Output of a DFT surrogate:

| Formula | Space group | Functional | Conduction-band density-of-states effective mass [m0] |
|---|---|---|---|
| SnTl2Mn2S5 | R-3 | ML-r²SCAN | 1.23 |
| MnSrO2I | Cmcm | ML-r²SCAN+U | 5.5 |
| TlNH3F3 | Aem2 | ML-r²SCAN+rVV10 | 0.67 |
| CuCrO4 | P-1 | ML-r²SCAN+U+rVV10 | 8.2 |
| Cu3Cd2ZnSr3F18 | C2/m | ML-r²SCAN | 20.1 |
| K2Y2TiS6 | P21/c | ML-r²SCAN | 3.7 |
| NbCs3Te2S2 | Fmm2 | ML-r²SCAN+rVV10 | 1.63 |
| RuScAg2O5 | P-6m2 | ML-r²SCAN | 3.7 |